# Estimates from a network trained on simulations for real and hypothetical materials

## amorphous Si26Sb18S56
an ML model of a learned potential results
density: 2.4 g/cm³

## glassy Se-Si-Ge (22 at.% Si and 8 at.% Ge, balance Se)
an ML model of a learned potential results
density: 3.3 g/cm³

## glassy Te-Se-Ge-Ga (31 at.% Se, 27 at.% Ge and 10 at.% Ga, balance Te)
an ML model of a learned potential results
density: 4.9 g/cm³

## glassy silicon aluminum oxide (Al/(Si+Al) = 0.43)
an ML model of a learned potential results
density: 2.4 g/cm³

## glassy silicon yttrium lanthanum titanium oxide (Y/(Si+Y+La+Ti) = 0.32, La/(Si+Y+La+Ti) = 0.17, Ti/(Si+Y+La+Ti) = 0.1)
an ML model of a learned potential results
density: 4.2 g/cm³

## glassy Se-Te-As (21 at.% Te and 14 at.% As, balance Se)
an ML model of a learned potential results
density: 4.6 g/cm³

## amorphous Sb90Ta10 oxynitride with 19% N
an ML model of a learned potential results
density: 5.3 g/cm³

## glassy Se-S-As (31 at.% S and 20 at.% As, balance Se)
an ML model of a learned potential results
density: 3.5 g/cm³

## glassy As-Se-S-Si (29 at.% Se, 18 at.% S and 7 at.% Si, balance As)
an ML model of a learned potential results
density: 3.7 g/cm³

## glassy aluminum silicon titanium oxide (Si/(Al+Si+Ti) = 0.28, Ti/(Al+Si+Ti) = 0.09)
an ML model of a learned potential results
density: 2.7 g/cm³

## glassy As-S-Ge-Se (29 at.% S, 20 at.% Ge and 8 at.% Se, balance As)
an ML model of a learned potential results
density: 3.8 g/cm³

## amorphous Ge47Se29Te24
an ML model of a learned potential results
density: 5.0 g/cm³